* Ge0.3125Si0.6875/Si0.0625Ge0.84375Sn0.09375 interface, strained to Si0.75Ge0.25 (001): ML-HSE06 + spin-orbit coupling (remark: this method failed a lab check) barrier height for electrons going from the first layer to the second layer 0.19 eV
* Eu5O12Re2 in #12: ML-HSE06 predicted E_gap 0.04 eV
* AlF6MgRb in #74: ML-r2SCAN rigidity modulus 41.8 GPa
* Co4Hf5InMn2Zn11 in #156: ML-r2SCAN formation energy per atom -0.22 eV atom⁻¹
* hexagonal VB2(10-12)/cubic Si(110) stack: ML-r2SCAN+rVV10 (remark: this method failed a lab check) W_sep 3.41 J m⁻²
* ordered Rb0.75Li0.25F in #167: ML-r2SCAN hole effective mass 10.8 mₑ
* amorphous Ge45As8Sb3Te44: ML-r2SCAN+rVV10 (remark: a learned potential made the glass) modulus of elasticity 30.5 GPa
* B2 HoHg(110)/rhombohedral YOF(0001) contact: ML-r2SCAN+rVV10 with HSE06 band edges (remark: this method failed a lab check; 4f levels left out) Schottky barrier Φn 1.38 eV
* Sc2Cu in Pnma: ML-r2SCAN formation energy per atom -0.19 eV atom⁻¹
* O6PbTi2 in #150: ML-HSE06, on the structure from r2SCAN electronic contribution to the relative permittivity at the HSE06 level 5.92
* Ba2FeO6P in #14: ML-r2SCAN+U hole effective mass 3.8 mₑ
* ZnSe(001)–TiC interface: ML-r2SCAN specific interfacial energy 0.23 J m⁻²
* As6Be2SSi3Zn2 in #1: ML-r2SCANh predicted E_gap 2.05 eV
* KO6Sn2 in #162, (0001) surface: ML-r2SCAN+rVV10 vacuum work function 4.87 eV
* CaNpO6Ra2 in #1, (01-1) surface, from the bulk band edges: ML-HSE06 ionization potential (IP) 5.16 eV
* cubic Rb2S(110)/cubic SrZrO3(110): ML-r2SCAN+rVV10 with HSE06 band edges barrier height for holes going from the film to the substrate 1.27 eV
* H8Hg6N2Se4 in #14: ML-r2SCAN+rVV10 conduction-band effective mass 0.28 mₑ
* Ge3RhSm2 in #191, (10-10) surface: ML-RPBE E_ads(H) from RPBE -0.50 eV
* Ir3Mn2Sb4Sc10U3 in #156: ML-r2SCAN bulk resistivity at room temperature 151 micro-ohm cm
* CdGaPS in #160, substitutional F on the S site, in the growth regime where the defect forms most readily: ML-r2SCAN with HSE06 band edges (remark: further charges may be stable) formation energy with the Fermi level at midgap 0.70 eV
* ordered Mg0.5Zn0.5O in #115, (001) surface: an ML model of the study of adsorption in HSE06 (starting from r2SCAN's structures) hybrid-DFT (HSE06) adsorption energy for *F 1.19 eV
* 4H-SiC(000-1)–RhGe interface: ML-r2SCAN with HSE06 band edges (remark: this method failed a lab check) Schottky barrier Φn 1.29 eV
* O6Pt2Ti in #189, (11-20) surface: ML-r2SCAN+rVV10 ionization potential (IP) 6.92 eV
* Be3Ga2S6 in #146: ML-r2SCAN bulk modulus B 67 GPa